crystal, space group, method, estimated Eg (with SOC) [eV]
Ag2Po3, Pnma, ML-HSEsol, 0.0
SnGe5Te7, Cmc21, ML-r2SCAN+rVV10, 0.0